Surrogate-model predictions

formula; theory; remark; result
P-3m1 Ta2C(0001) on Cmce Bi2TeO6(010); estimated r²SCAN+rVV10; this method failed a lab check: work of separation; separation work 4.5 J m-2
MoN(10-11) on a MoC(10-11) substrate; estimated r²SCAN+rVV10; -; separation work 5.65 J m-2
P4mm BaTiO3(100) on P4/nmm PrOCl(001); estimated r²SCAN+rVV10; -; separation work 0.72 J m-2
P63/mmc Ti3AlC2(0001) on C2/m GaTe(20-1); estimated r²SCAN+rVV10; this method failed a lab check: work of separation; separation work 1.71 J m-2
Mn2Au(001) on a TaSi2(10-11) substrate; estimated r²SCAN+rVV10; -; separation work 3.6 J m-2
Pm-3m MgAu(110) on R-3c Ga2O3(10-11); estimated r²SCAN+rVV10; this method failed a lab check: work of separation; separation work 1.92 J m-2
R-3m Sb(0001) on P4/mmm MnGa(001); estimated r²SCAN+rVV10; -; separation work 1.72 J m-2
ErAuSn(110) on a BeF2(10-11) substrate; estimated r²SCAN+rVV10; -; separation work 1.15 J m-2
Ti3Al(0001) on an AcOCl(001) substrate; estimated r²SCAN+rVV10; this method failed a lab check: work of separation; separation work 0.75 J m-2
ScVO4(101) on an InSe(0001) (P63/mmc) substrate; estimated r²SCAN+rVV10; -; separation work 0.35 J m-2
P213 RhSi(110) on Fm-3m NdTe(100); estimated r²SCAN+rVV10; -; separation work 1.72 J m-2
Nb6C5(11-1) on an Os(10-10) substrate; estimated r²SCAN+rVV10; -; separation work 4.38 J m-2
tetragonal MoO2(100) on a Ba3SiO5(110) substrate; estimated r²SCAN+rVV10; this method failed a lab check: work of separation; separation work 1.6 J m-2
Mo3Ge(100) on a t-ZrO2(100) substrate; estimated r²SCAN+rVV10; this method failed a lab check: work of separation; separation work 1.75 J m-2
CoSi(100) on a Ti8C5(01-12) substrate; estimated r²SCAN+rVV10; -; separation work 3.92 J m-2
Pd7Se4(110) on a SrZnF4(101) substrate; estimated r²SCAN+rVV10; this method failed a lab check: work of separation; separation work 0.67 J m-2
Pnma FeB(001) on Pm-3m LaZn(110); estimated r²SCAN+rVV10; -; separation work 2.86 J m-2
Be(0001) on a Ti(10-10) substrate; estimated r²SCAN+rVV10; -; separation work 3.86 J m-2
Fd-3m Gd2Ti2O7(100) on I41/a CaWO4(001); estimated r²SCAN+rVV10; -; separation work 1.21 J m-2
Fm-3m Ag(111) on Fm-3m PbS(111); estimated r²SCAN+rVV10; this method failed a lab check: work of separation; separation work 0.58 J m-2
RuO2(100) on a BaNb4O6(001) substrate; estimated r²SCAN+rVV10; -; separation work 2.12 J m-2
P63/mmc NiSb(10-11) on Fm-3m VN(100); estimated r²SCAN+rVV10; -; separation work 2.25 J m-2
IrGe(001) on a LiC(011) substrate; estimated r²SCAN+rVV10; this method failed a lab check: work of separation; separation work 1.16 J m-2
BiAlO3(11-20) on a ZnSiN2(010) substrate; estimated r²SCAN+rVV10; -; separation work 2 J m-2
Gd3NbO7(010) on a t-ZrO2(001) substrate; estimated r²SCAN+rVV10; -; separation work 1.35 J m-2
Sb(0001) coating on MoO2(100); estimated r²SCAN+rVV10; this method has passed no lab check, and failed one on pairs that react; ideal work of separation (W_sep) 0.52 J m-2
ErMg(100) on a La2Zr2O7(110) substrate; estimated r²SCAN+rVV10; this method failed a lab check: work of separation; separation work 1.39 J m-2
NbSi2(10-11) on a Nb3Al2C(100) substrate; estimated r²SCAN+rVV10; -; separation work 3.74 J m-2
P6/mmm ScB2(0001) on Cm InGa3N4(010) [wurtzite (11-20)]; estimated r²SCAN+rVV10; this method failed a lab check: work of separation; separation work 3.25 J m-2
TaB2(10-12) on a CuTe(001) substrate; estimated r²SCAN+rVV10; -; separation work 1.5 J m-2
TmMg(100) on a TiAl3(112) substrate; estimated r²SCAN+rVV10; -; separation work 2.58 J m-2
Cmcm TaB(010) on F-43m GaN(110); estimated r²SCAN+rVV10; this method failed a lab check: work of separation; separation work 4.11 J m-2